Estimates for ideal, clean interfaces

Q: What does estimated r2SCAN+rVV10 give for cubic YPt$_{3}$ (100) deposited on hexagonal Ru$_{2}$B$_{3}$ (10$\bar{1}$1)?
A: The interface separation energy is 4.36 J m-2.

Task: estimate the estimated r2SCAN+rVV10 result for P63/mmc Ti2AlC(0001) on P63/mmc K3Bi(10-10) (remark: this method failed a lab check: work of separation).
Answer: interface separation energy 1 J m-2

Task: estimate the estimated r2SCAN+rVV10 result for cubic C (111) deposited on cubic InP (100).
Answer: interface separation energy 2.57 J m-2

Task: estimate the estimated r2SCAN+rVV10 result for Fddd TiSi2(111) on Pnma GaO2H(100) (remark: this method failed a lab check: work of separation).
Answer: interface separation energy 0.52 J m-2